In place of calculations or measurements, all entries below give a machine-learned model's estimate of what the named method would yield. Some random noise has been added.

The value we adopt for the ML-predicted hybrid DFT (HSE06) binding energy of the complex for neutral defects (energy cost of separating the pair) of the Zn<sub>i</sub>–Vac<sub>N</sub> center in zincblende BN is 7.05 eV.
The ML-predicted hybrid DFT (HSE06) data give the binding energy (positive if they attract) (between neutral defects) for a defect pair of the F interstitial and the Pd interstitial in 3C-CSi (F-43m, cubic) as about 3.1 eV.
For a system consisting of a gold-on-zinc substitution next to gold in an interstitial position in wurtzite ZnO, the ML-predicted hybrid DFT (HSE06) complex binding energy (neutral pair from neutral constituents, isolated defects minus complex) is 2.40 eV.
Within ML-predicted hybrid DFT (HSE06), the binding energy Eb (neutral pair from neutral constituents, energy cost of separating the pair) for the V(In)-Ca(In) complex in GaInO4Zn (P2/m, no. 10, an ordered alloy) comes to -0.8 eV.
With ML-predicted hybrid DFT (HSE06), the defect-pair binding energy (all species neutral, positive for attraction) for a pair of adjacent defects in single-layer WSe2 comprising the W adatom and the V_W defect is 5.8 eV.
Method: ML-predicted hybrid DFT (HSE06); property: association energy (neutral defects, positive = bound); structure: a nearest-neighbor Ge(In)–Ti(In) pair in bixbyite In2O3 (Ia-3, no. 206); value: -0.3 eV.
Next is substitutional Fe on the Zr site neighboring substitutional Na on the Zr site in zircon-type ZrSiO4, where ML-predicted hybrid DFT (HSE06) puts the binding energy (positive if they attract) (between neutral defects) at 1.3 eV.
We report the ML-predicted hybrid DFT (HSE06) complex binding energy for neutral defects (energy cost of separating the pair) for a Ni–Fe defect pair (Ni_{B}–Fe_{i}) in c-BN as 2.22 eV.
